Approximate values: calculated results with some random noise added.

For reference, the approximate PBE0 E(1-/2-) - E_VBM for a zinc vacancy defect adjacent to lithium on the zinc site in ZnO is 1.51 eV.
Based on approximate PBE0, the E(0/1-) - E_VBM for antisite boron on the nitrogen sublattice adjacent to antisite boron on the nitrogen sublattice in hexagonal BN is estimated at about 4.84 eV.
Using approximate PBE0, we find that the E(1+/0) - E_VBM for strontium on the lanthanum site in hexagonal La2O3 (P-3m1) (remark: the host may rearrange around Sr_La(+1)) is 0.4 eV.
What does approximate DFT-HSE06 give for the E(1+/1-) - E_VBM of sulfur on the nitrogen site adjacent to boron on the aluminum site in AlN? 5.03 eV.
At the approximate DFT-HSE06 level, the E(3+/1+) - E_VBM for hafnium on the zirconium site adjacent to carbon on the oxygen site in monoclinic ZrO2 (P2_1/c) is about 2.38 eV.
As for a silicon vacancy defect in alpha-quartz SiO2 (P3_221) (remark: the host may rearrange around v_Si(-2)), the E(0/2-) - E_VBM with approximate DFT-HSE06 comes out at 4.58 eV.
Entry for fluorine at an interstitial site adjacent to nitrogen on the oxygen site in m-HfO2 (remark: N_O–F_i(+2) can rearrange into a lower defect; the host may rearrange around N_O–F_i(+2); N_O–F_i(0) can rearrange into a lower defect; N_O–F_i can rearrange into a lower defect): approximate DFT-HSE06 E(2+/0) - E_VBM = about 2.29 eV.
